Estimates, from a fitted model

# ML-estimated thermal expansion coefficient α [10⁻⁶/K]; ML-estimated volume per atom [Å³/atom]; ML-estimated Young modulus [GPa]; ML-estimated thermal conductivity [W/(m K)]
TiCo2Sb = 12 13.97 180 17.0
tetragonal CdH2 (P42/mnm) = 24 12.39 38.1 3.89
CeMoO2 = 10 14.11 169 5.7
Co1.8Mn0.2N0.636O0.204 = 13 10.18 200 3.60
RuS3 = 8 16.27 181 11.8
Co0.5Ni0.5Al2O4 = 8 9.42 268 6.0
RuReO4 = 4.7 10.62 283 11.6
Ce2SiS2N2 = 9 18.56 128 3.06
K4B2O5 = 24 15.79 39.5 1.77
Mn2Bi0.1Sb0.9 = 27 18.26 62 3.71
KLaTe2O6 = 19 17.49 54 1.28
Sr2CuN2 = 16 18.78 86 2.98
Sc0.768Al0.192Te = 15 26.2 77 3.89
cubic HfGa0.188C0.752 (Fm-3m) = 7.4 14.02 324 24.0
MnSe0.4O1.6 = 12 13.16 89 2.52
cubic PrB12 (Fm-3m) = 5.5 8.36 444 71
Y0.9P0.1 = 11 30.6 67 1.43
IrPd2O6 = 7.1 11.11 157 11.2
BaSiGe = 13 27.5 71 8.9
Na2O5Os2 = 10 11.39 163 11.4
NaLa3GeS7 = 13 23.0 75 1.02
GaCoAlCr = 13 12.82 204 10.4
Tc0.94Ru0.06 = 7.7 14.30 347 38.5
Ti11Si8 = 10 15.24 251 14.1